| Compound | Method | Remark | Threshold voltage shift [V] |
|---|---|---|---|
| amorphous SiO2/HfO2 with an oxide layer of 50% Rb and 50% Tb | ML-DFT (r2SCAN) | a learned potential made the glass; this method failed a lab check; the HfO2 is largely crystalline | -1.210 |